Output of a DFT surrogate for possibly hypothetical materials (not calculations)

We ran ML-DFT-r2SCAN on glassy Mg0.48Si0.3Ti0.22O1.52 (remark: a learned potential made the glass) and found that its predicted E_gap (incl. tail states) is 3.30 eV.
We ran ML-DFT-r2SCAN on monoclinic Sm5Ru2 [C2/c] and found that its plasma frequency is 1.87 eV.
We ran ML-DFT-r2SCAN on monoclinic Ba2NbO(TaO4)2F [P21] and found that its hole eff. mass is 3.6 m0.
We ran ML-DFT-HSE06 on monoclinic C9H17NS3 [P21] and found that its predicted band gap is 4.33 eV.
We ran ML-DFT-r2SCAN on monoclinic CoNiSi [C2/m] and found that its plasma frequency is 3.79 eV.
We ran ML-DFT-HSE06 on monoclinic Ag2Cu(CO3)2 [C2/m] and found that its predicted band gap is 2.80 eV.
When Cmc21 Si2N2O(110) on R-3c Al2O3(01-12) is calculated with ML-r2SCAN+rVV10 (remark: this method failed a lab check), the W_sep is 3.00 J m-2.
We ran ML-PBEsol+U on rhombohedral La2Ti4CO2F11 [R-3m] and found that its static relative permittivity is 13.6.
We ran ML-DFT-r2SCAN on cubic K3AsSe3 [P213] and found that its high-frequency dielectric constant ε_∞ (r2SCAN) is 3.95.
When tetragonal Al2Ga4Se6S3 (0 0 1) [P-42m] is calculated with ML-r2SCAN+rVV10, the valence band maximum below the vacuum level is 6.05 eV.
We ran ML-DFT-r2SCAN on melt-quenched amorphous B16Co36Fe48 (remark: a learned potential made the glass; the modulus is about 15% above a fully relaxed glass's) and found that its modulus of elasticity is 170 GPa.
When melt-quenched amorphous W (3.149 g/cc) is calculated with ML-r2SCAN+rVV10 (remark: a learned potential made the glass), the modulus of elasticity is 433 GPa.
We ran ML-DFT-r2SCAN on orthorhombic LuFe2GeC [Cmcm] and found that its plasma frequency is 2.15 eV.
We ran ML-DFT-r2SCAN on the (113) surface of Mg3Ga2SnS8 [P2/m] and found that its valence band maximum below the vacuum level is 6.22 eV.
When orthorhombic NbIrBi [Pnma] is calculated with ML-DFT-r2SCAN, the E_form is -0.13 eV atom⁻¹.
When cubic HoNi2Pb (3 3 1) [Fm-3m] is calculated with ML-DFT-r2SCAN, the WF is 3.56 eV.
When glassy B23Co26Mn33P18 is calculated with ML-DFT-r2SCAN (remark: a learned potential made the glass), the density (d) is 6.48 g cm⁻³.
We ran ML-HSE06 + SOC on GaSb/GaAs0.5Sb0.5 on a (001) InP substrate (remark: this method failed a lab check) and found that its E_c(second layer) - E_c(first layer) is -0.39 eV.
We ran ML-DFT-r2SCAN on trigonal Eu3Zn5Cu2Ge2Sb4P4 (0001) [P-31m] and found that its surface formation energy is 0.45 J m-2.
When monoclinic CdIn4O7 [C2/c] is calculated with ML-DFT-HSE06, the predicted band gap is 2.27 eV.
We ran ML-DFT-r2SCAN on rhombohedral YTiTaO6 (11-23) [R3c] and found that its valence band maximum below the vacuum level is 6.95 eV.
We ran ML-DFT-r2SCAN on Zr2V2Si4Rh3 [Pmmn] and found that its predicted band gap is 0.00 eV.
We ran ML-DFT-r2SCAN on triclinic Tl2Ag2HgBe3As4Se12 (1 0 1) [P1] and found that its surface formation energy is 0.25 J m-2.
When ScGe2 (010) [Cmcm] deposited on AlWO4 (20-1) [C2/m] is calculated with ML-r2SCAN+rVV10 with HSE06 band edges (remark: this method failed a lab check), the electron barrier height is 0.28 eV.
When Zr2Ru6B [Fm-3m] is calculated with ML-DFT-r2SCAN, the electron-phonon resistivity at 300 K is 18.9 μΩ-cm.
We ran ML-r2SCAN+rVV10 with HSE06 band edges on P4/mmm TiAlN2(001) [rock salt (100)] on P63/mmc K3P(10-11) (remark: this method failed a lab check) and found that its electron barrier height is -0.25 eV.
We ran ML-r2SCAN and HSE06 on orthorhombic LiO2 [Pnnm] and found that its high-frequency dielectric constant is 2.71.
We ran ML-DFT-r2SCAN on orthorhombic Ca2GeSiP4 [Fddd] and found that its predicted band gap is 0.79 eV.
We ran ML-DFT-r2SCAN on monoclinic Ti2Cu2Nb3 [C2/m] and found that its plasma frequency is 3.43 eV.
When glassy Zr0.64Hf0.21Nb0.15O2.075 is calculated with ML-r2SCAN+rVV10 (remark: a learned potential made the glass), the density (d) is 6.23 g cm⁻³.
We ran ML-r2SCAN+rVV10 on orthorhombic LiCaBi [Pnma] and found that its electron effective mass m* is 0.51 m0.
When tetragonal CeAlSi (1 0 5) [I41md] is calculated with ML-r2SCAN+rVV10, the surface formation energy is 1.34 J m-2.